These notes report only estimates from a machine-learned model of what the named methods would give, not calculations or measurements. Some random noise has been added.

Method: surrogate r2SCAN; property: interfacial segregation energy; structure: NiSi2 (fluorite type) on Si(110) with Mg at a site normally held by Si at the interface (remark: an idealized interface); value: about -3.46 eV.
The surrogate r2SCAN data give the relaxed work of adhesion for the interface between Ag(111) and pseudobrookite-type Ta3N5(110) containing Al at a coverage of 0.88 ML (remark: not checked against measurements) as 1.1 J/m².
At the surrogate HSE06 level, the binding energy (separated minus paired, all defects neutral) for a defect pair in Sc2O3 with the Cu_i defect next to C on the O sublattice is 3.9 eV.
Result for an interface holding Cl impurities at 8.9e14 cm⁻² between Zn(0001) and Ti-ended Ti2AlC(0001) (211 MAX structure) (remark: this method has passed no lab check, and failed one on pairs that react), surrogate r2SCAN+rVV10 level, relaxed separation work: about 0.7 J/m².
Note on the defect in Si made by adding an interstitial Ag atom to the PV cluster (remark: all defects neutral): binding energy of the added interstitial with surrogate HSE06 is 4.6 eV.
At the surrogate HSE06 level, the binding energy (cost of moving the two defects far apart, all species neutral) for Ti at a site normally held by Ga as a nearest neighbour of Pt on the Ga sublattice in GaAs is 0.53 eV.
